rosiaite-type PbSb2O6(10-12)/cubic SiGe(110), lattice match 2 was studied in ML-r2SCAN+rVV10 with HSE06 band edges, where its valence band offset E_v(PbSb2O6) − E_v(SiGe) equals -2.44 eV.

Within ML-r2SCAN+rVV10 with HSE06 band edges, cubic AgBr(100)/high-temperature BaSiO3(001) is found to have a valence band offset E_v(AgBr) − E_v(BaSiO3) of 1.85 eV.

Within ML-r2SCAN+rVV10 with HSE06 band edges, F-43m DyNiSb(110) on P-1 Te3SeO8(001) (remark: 4f levels left out) is found to have a valence band offset E_v(DyNiSb) − E_v(Te3SeO8) of 2.83 eV.

Within ML-r2SCAN+rVV10 with HSE06 band edges, P212121 BaSiO3(001) on Fm-3m Mg2Sn(111) is found to have a valence band offset E_v(BaSiO3) − E_v(Mg2Sn) of -5.13 eV.

Within ML-r2SCAN+rVV10 with HSE06 band edges, monoclinic PbTi3O7(001)/cubic BaSe(100) is found to have a valence band offset E_v(PbTi3O7) − E_v(BaSe) of -1.38 eV.

R-3m TlBiS2(0001) on P-3m1 La2O3(0001) was studied in ML-r2SCAN+rVV10 with HSE06 band edges, where its valence band offset E_v(TlBiS2) − E_v(La2O3) equals 2.04 eV.

Pm-3m Rb3AuO(110) on F-43m BeSe(100) was studied in ML-r2SCAN+rVV10 with HSE06 band edges, where its valence band offset E_v(Rb3AuO) − E_v(BeSe) equals 1.84 eV.

R-3m Sb2Te2Se(0001) on C2/c BiO2(111) was studied in ML-r2SCAN+rVV10 with HSE06 band edges, where its valence band offset E_v(Sb2Te2Se) − E_v(BiO2) equals 2.13 eV.

Pnma Ca3SiO(001) on Fm-3m PdTe(110) was studied in ML-r2SCAN+rVV10 with HSE06 band edges, where its valence band offset E_v(Ca3SiO) − E_v(PdTe) equals 0.88 eV.

Within ML-r2SCAN+rVV10 with HSE06 band edges, hexagonal perovskite Ba5Nb4O15(0001)/hexagonal BN(0001) is found to have a valence band offset E_v(Ba5Nb4O15) − E_v(BN) of 0.59 eV.

Within ML-r2SCAN+rVV10 with HSE06 band edges, rhombohedral NaTmS2(0001)/tetragonal BaAl2Te4(100) (remark: 4f levels left out) is found to have a valence band offset E_v(NaTmS2) − E_v(BaAl2Te4) of 1.16 eV.

trigonal La2O3(0001)/monoclinic BiVO4(010) was studied in ML-r2SCAN+rVV10 with HSE06 band edges, where its valence band offset E_v(La2O3) − E_v(BiVO4) equals 0.16 eV.